Estimated by a model fitted to DFT

β-silicon nitride, Si-site Sn adjacent to Si-site Al by surrogate HSE (remark: shallow levels aren't counted) => ε(0/−1) − E$_v$ 0.68 eV
2H-aluminum nitride, Al-site Ti adjacent to Al-site La by ML-predicted HSE (remark: shallow levels aren't counted) => ε(+2/+1) − E$_v$ 0.09 eV